Estimated by a model fitted to DFT

ceria (CeO$_{2}$), C$_{O}$–Ca$_{Ce}$ pair by ML-estimated HSE -> E$_{bind}$ ((C$_{O}$-Ca$_{Ce}$)$^{4+}$ formed from C$_{O}^{6+}$ + Ca$_{Ce}^{2-}$, > 0 is attractive) 2.56 eV
wurtzite AlN (P63mc), Li on Al's site next to Na on Al's site by ML-HSE -> E$_{bind}$ ((Li$_{Al}$-Na$_{Al}$)$^{4-}$ formed from Li$_{Al}^{2-}$ + Na$_{Al}^{2-}$, > 0 is attractive) -1.94 eV
monoclinic HfO$_{2}$, Fe$_{Hf}$–N$_{O}$ pair by ML-estimated HSE -> E$_{bind}$ ((Fe$_{Hf}$-N$_{O}$)$^{3-}$ formed from Fe$_{Hf}^{2-}$ + N$_{O}^{-}$, > 0 is attractive) -0.63 eV
rutile GeO$_{2}$, C$_{i}$–Ni$_{i}$ pair by estimated HSE -> E$_{bind}$ ((C$_{i}$-Ni$_{i}$)$^{-}$ formed from C$_{i}^{0}$ + Ni$_{i}^{0}$ + e⁻, > 0 is attractive) 1.34 eV
2H-WSe$_{2}$, Lu$_{W}$–V$_{Se}$ pair by ML-estimated HSE -> E$_{bind}$ ((Lu$_{W}$-V$_{Se}$)$^{-}$ formed from Lu$_{W}^{-}$ + V$_{Se}^{0}$, > 0 is attractive) 0.61 eV
4H-SiC, Be$_{i}$–N$_{i}$ pair by estimated HSE -> E$_{bind}$ (Fermi level at the conduction band minimum, > 0 is attractive) 1.54 eV
beta-Ga2O3 (C2/m), Sn on Ga's site next to interstitial K by surrogate HSE -> E$_{bind}$ ((Sn$_{Ga}$-K$_{i}$)$^{2+}$ formed from Sn$_{Ga}^{+}$ + K$_{i}^{+}$, > 0 is attractive) -0.38 eV
α-Al2O3 (R-3c), Cl on O's site next to W on Al's site by ML-predicted HSE -> E$_{bind}$ ((Cl$_{O}$-W$_{Al}$)$^{3+}$ formed from Cl$_{O}^{+}$ + W$_{Al}^{2+}$, > 0 is attractive) -0.7 eV
anatase TiO$_{2}$ (No. 141), Mo$_{Ti}$–N$_{i}$ pair by ML-HSE -> E$_{bind}$ ((Mo$_{Ti}$-N$_{i}$)$^{0}$ formed from Mo$_{Ti}^{+}$ + N$_{i}^{-}$, > 0 is attractive) 0.42 eV
B1 MgO, Ag$_{Mg}$–Li$_{i}$ pair by ML-HSE -> E$_{bind}$ (neutral defects, > 0 is attractive) 4.95 eV
zinc-blende InP (F-43m), S on P's site next to interstitial Mn by ML-estimated HSE -> E$_{bind}$ ((S$_{P}$-Mn$_{i}$)$^{0}$ formed from S$_{P}^{+}$ + Mn$_{i}^{0}$ + e⁻, > 0 is attractive) 0.07 eV
wurtzite ZnO (No. 186), S$_{O}$–Sn$_{Zn}$ pair by ML-HSE -> E$_{bind}$ ((S$_{O}$-Sn$_{Zn}$)$^{0}$ formed from S$_{O}^{0}$ + Sn$_{Zn}^{+}$ + e⁻, > 0 is attractive) -0.01 eV
beta-Si$_{3}$N$_{4}$ (No. 176), B$_{Si}$–Zn$_{Si}$ pair by ML-predicted HSE -> E$_{bind}$ ((B$_{Si}$-Zn$_{Si}$)$^{2-}$ formed from B$_{Si}^{-}$ + Zn$_{Si}^{-}$, > 0 is attractive) -0.03 eV
diamond cubic Si (No. 227), Pd$_{Si}$–W$_{Si}$ pair by ML-HSE -> E$_{bind}$ ((Pd$_{Si}$-W$_{Si}$)$^{+}$ formed from Pd$_{Si}^{0}$ + W$_{Si}^{+}$, > 0 is attractive) 1.29 eV
ordered Hf$_{0.5}$Zr$_{0.5}$O$_{2}$ (No. 7), Ca$_{Hf}$–Zn$_{Hf}$ pair, an ordered alloy by surrogate HSE -> E$_{bind}$ ((Ca$_{Hf}$-Zn$_{Hf}$)$^{2-}$ formed from Ca$_{Hf}^{0}$ + Zn$_{Hf}^{2-}$, > 0 is attractive) 0.98 eV
alpha-quartz SiO$_{2}$ (No. 154), P$_{Si}$–N$_{i}$ pair by estimated HSE -> E$_{bind}$ ((P$_{Si}$-N$_{i}$)$^{3+}$ formed from P$_{Si}^{+}$ + N$_{i}^{2+}$, > 0 is attractive) -1.98 eV